Output of a DFT surrogate for materials that may not exist (not calculations):

amorphous B22.2Ge10.4Hf4.4O63 / ML-r2SCAN+rVV10 (remark: a learned potential made the glass) / formation energy: -2.4 eV/atom